A fitted model's guesses

| formula | space group | theory | result |
|---|---|---|---|
| strontium subnitride | P1 | ML-PBEsol + spin-orbit coupling | electrical resistivity at 300 K 28.0 uOhm cm |
| Cs2CeAg2S4 | C2/m | ML-r2SCAN+rVV10 | mh 1.41 m_e |